Surrogate-model predictions

C2/m NbAs2(10-1) on I4/mmm TiGa3(101) | ML-predicted r2SCAN+rVV10 | W_sep: 2.1 J/m^2